Surrogate-model predictions

the CuZn(110)/cubic perovskite-type KTaO₃(110) interface was studied in ML-estimated r2SCAN+rVV10 (remark: this method failed a lab check: a work of adhesion's change between two substrates), where its ideal work of separation equals 0.71 J m⁻².

Fm-3m Al(100) on Pnma SrY2O4(001) was studied in ML-estimated r2SCAN+rVV10 (remark: this method failed a lab check: work of separation), where its ideal work of separation equals 1.3 J m⁻².

Within ML-estimated r2SCAN+rVV10, CoAl(110) on B-ended ScB2(11−21) (aluminium diboride structure) (remark: this method has passed no lab check, and failed one on pairs that react) is found to have an ideal work of separation of 4.1 J m⁻².

Within ML-estimated r2SCAN+rVV10, Pt₂Si(112) [I4/mmm]/NbB₂(0001) [P6/mmm] is found to have an ideal work of separation of 4.66 J m⁻².

the Re(0001)/Si-terminated caesium chloride-type RuSi(111) interface was studied in ML-estimated r2SCAN+rVV10 (remark: this method has passed no lab check, and failed one on pairs that react), where its ideal work of separation equals 4.29 J m⁻².

CdF₂(110) [Fm-3m]/LaCrO₃(100) [Pnma] was studied in ML-estimated r2SCAN+rVV10, where its ideal work of separation equals 1.81 J m⁻².

GeTe(110) [Fm-3m]/LiI(110) [Fm-3m] was studied in ML-estimated r2SCAN+rVV10, where its ideal work of separation equals 0.49 J m⁻².

Within ML-estimated r2SCAN+rVV10, TaO₂(100) [P4₂/mnm]/InBi(001) [P4/nmm] is found to have an ideal work of separation of 0.68 J m⁻².

Within ML-estimated r2SCAN+rVV10, CdCl₂(0001) [R-3m]/RbSmO₂(10-11) [R-3m] is found to have an ideal work of separation of 0.27 J m⁻².

Within ML-estimated r2SCAN+rVV10, WB₂(0001) [P6₃/mmc]/NbGe₂(0001) [P6₂22] is found to have an ideal work of separation of 5.27 J m⁻².

Within ML-estimated r2SCAN+rVV10, V₃B₄(001) [Immm]/BaZnO₂(01-12) [P3₁21] (remark: this method failed a lab check: work of separation) is found to have an ideal work of separation of 2.3 J m⁻².

Within ML-estimated r2SCAN+rVV10, Pt₂Si₃(10-10) [P6₃/mmc]/Co₃O₄(100) [Fd-3m] (remark: this method failed a lab check: work of separation) is found to have an ideal work of separation of 3.29 J m⁻².

YSi₂(11-20) [P6/mmm]/NaTmS₂(0001) [R-3m] was studied in ML-estimated r2SCAN+rVV10 (remark: this method failed a lab check: work of separation), where its ideal work of separation equals 0.77 J m⁻².

Within ML-estimated r2SCAN+rVV10, Pt(111) [Fm-3m]/BiOBr(001) [P4/nmm] (remark: this method failed a lab check: work of separation) is found to have an ideal work of separation of 0.48 J m⁻².

ScNi₂(100) [Fd-3m]/ZnF₂(100) [P4₂/mnm] was studied in ML-estimated r2SCAN+rVV10 (remark: this method failed a lab check: work of separation), where its ideal work of separation equals 3.22 J m⁻².

Within ML-estimated r2SCAN+rVV10, Gd₂BiO₂(001) [I4/mmm]/Sc₅Si₃(10-10) [P6₃/mcm] is found to have an ideal work of separation of 2.25 J m⁻².